# Learned estimates of DFT results for possibly hypothetical materials (not simulated directly)

Task: estimate the ML-DFT (r2SCAN) result for HfVTc (P-42m).
Answer: elastic modulus (E) 174 GPa

Task: estimate the ML-r2SCAN+rVV10 result for amorphous Te36La32Mg32 oxynitride with 5% N (remark: a learned potential made the glass).
Answer: average cation coordination number 5.22